Output of a DFT surrogate for materials that may not exist.

1. Sc4SeS2 (Cmcm): ML-DFT-r2SCAN estimated band gap 0.0 eV
2. RuCu14Fe (Amm2): ML-DFT-r2SCAN estimated band gap 0.0 eV
3. AgGa(TeO4)2 (C2/m): ML-r2SCAN+rVV10 estimated band gap 0.3 eV
4. CaPt3Al6 (P21/m): ML-DFT-r2SCAN estimated band gap 0.0 eV
5. Tm3RuZn2 (P4/mmm): ML-DFT-r2SCAN (remark: 4f levels left out) estimated band gap 0.0 eV
6. Hf3TiC2N2 (No. 166): ML-DFT-r2SCAN estimated band gap 0.0 eV
7. MgNb3S6 (No. 15): ML-DFT-r2SCAN estimated band gap 0.0 eV
8. KRb7Hf4F24 (No. 62): ML-DFT-r2SCAN estimated band gap 7.5 eV
9. SrMn2PdPb (No. 65): ML-DFT-r2SCAN estimated band gap 0.0 eV
10. Zr2Zn2Ge (No. 65): ML-DFT-r2SCAN estimated band gap 0.0 eV
11. Sn2OsO6 (P42/mnm): ML-DFT-r2SCAN estimated band gap 0.4 eV
12. CsNaThBr6 (No. 163): ML-r2SCAN+rVV10 estimated band gap 4.6 eV